At the ML-r²SCAN level, Sn₆Te₃SeS₂ [C2/m] shows an unscreened plasma frequency of 1.1 eV. According to ML-r²SCAN, Pt₆Cr₅V [Immm] has an unscreened plasma frequency of 3.1 eV. According to ML-r²SCAN, GaPdIrTi [I4̄m2] has an unscreened plasma frequency of 1.9 eV. At the ML-r²SCAN level, Fe₁₀HfY [Pmmm] shows an unscreened plasma frequency of 3.9 eV. At the ML-r²SCAN level, Al₃AgLa [Cmcm] shows an unscreened plasma frequency of 3.9 eV. According to ML-r²SCAN, from the Fermi surface, Mg4SiGePt4 [P2/c] has a direction-averaged plasma frequency of 4.2 eV. At the ML-r²SCAN level, Cu₃Zr₃HfTe₅ [P4̄3m] shows an unscreened plasma frequency of 2.7 eV. According to ML-r²SCAN, Y₄C₂BiSn [P6̄m2] has an unscreened plasma frequency of 4.2 eV. According to ML-r²SCAN, Zr₂Ta₂Al [I4/mmm] has an unscreened plasma frequency of 4.6 eV. According to ML-r²SCAN, RhCoAl₄Mn [Pmmm] has an unscreened plasma frequency of 3.7 eV. According to ML-r²SCAN, AgZr₅ [P6̄2m] has an unscreened plasma frequency of 3.0 eV. According to ML-r²SCAN, Sc3Al [Imm2] has an unscreened plasma frequency of 2.7 eV. At the ML-r²SCAN level, Ga₂Rh₄NiSc [P4/mmm] shows an unscreened plasma frequency of 2.5 eV. According to ML-r²SCAN, Pd₈Al₃ [C2/m] has an unscreened plasma frequency of 4.2 eV. At the ML-r²SCAN level, Ni₄MgSr₂Ge₃ [Pmmn] shows an unscreened plasma frequency of 3.6 eV. At the ML-r²SCAN level, LaCoFe5 [P4/mmm] shows an unscreened plasma frequency of 3.9 eV. At the ML-r²SCAN level, Ni₆Tl₄Ca₃Ge₇B₂ [P3̄m1] shows an unscreened plasma frequency of 3.7 eV. At the ML-r²SCAN level, LaPdGa2 [R-3m] shows an unscreened plasma frequency of 4.3 eV. According to ML-r²SCAN, Rh₂SrSb [R3̄m] has an unscreened plasma frequency of 3.9 eV. At the ML-r²SCAN+U level, Ru₉V₃Ti₈Li₄O₃₂ [P3m1] shows an unscreened plasma frequency of 0.6 eV. According to ML-r²SCAN, Pm2La2Os [P4/mmm] has an unscreened plasma frequency of 3.3 eV. At the ML-r²SCAN level, Sr4In10Cu5Pt5 [Cm] shows an unscreened plasma frequency of 3.9 eV. At the ML-r²SCAN level, NiPd₂Hf [P4/mmm] shows an unscreened plasma frequency of 2.5 eV. At the ML-r²SCAN level, Mn2AgZnN [P21/m] shows an unscreened plasma frequency of 2.8 eV. At the ML-r²SCAN level, Cu5Zn5Ag2 [R-3m] shows an unscreened plasma frequency of 8.1 eV. At the ML-r²SCAN level, Al₃B₂HIrPt₆ [P2/c] shows an unscreened plasma frequency of 3.9 eV. According to ML-r²SCAN, Mn₂Ni₃AgBPt₁₆ [P4mm] has an unscreened plasma frequency of 4.4 eV. At the ML-r²SCAN level, Zn₂PtAl [Pmmn] shows an unscreened plasma frequency of 6.5 eV. According to ML-r²SCAN, InAu₃Ba₂ [Imm2] has an unscreened plasma frequency of 3.5 eV. At the ML-r²SCAN level, AlAgPt₂La [I4̄m2] shows an unscreened plasma frequency of 5.1 eV. According to ML-r²SCAN, Ta2PdS5 [C2/m] has an unscreened plasma frequency of 0.9 eV. At the ML-r²SCAN level, IrMgAu [P1] shows an unscreened plasma frequency of 3.7 eV.